Calculated results with some random noise added

| compound | system | method | remark | binding energy for E_F pinned at the valence band's top [eV] |
|---|---|---|---|---|
| 4H-SiC | missing Si atom paired with a V_Si vacancy | approximate HSE06 | v_Si–v_Si(0) can rearrange into a lower defect; v_Si can rearrange into a lower defect | 0.38 |